According to ML-RPBE, neptunium(110) surface (space group I4/mmm, no. 139) has a ΔE_H (RPBE) of -0.4 eV.